compound; symmetry; system; theory; remark; result
(101̄3) Cd₃Pd₂Sc surface; P6/mmm, no. 191; -; ML-DFT-PBEsol; -; work function φ 4.02 eV
C₂InY₃; P6₃/mmc, no. 194; -; ML-r²SCAN, quasi-harmonic to first order; -; mean linear thermal expansion coefficient at 300 K from r2SCAN 9.4 ×10⁻⁶ K⁻¹
amorphous Zn82W10Ge8 oxide; -; -; ML-r²SCAN+rVV10; a learned potential made the glass; mass per unit volume 5.79 g cm⁻³
Na₃O₄P; Pmn2₁, no. 31; V_{O} center; ML-hybrid DFT (HSE06); further charges may be stable; trap level Et − Ev (+/0) 2.30 eV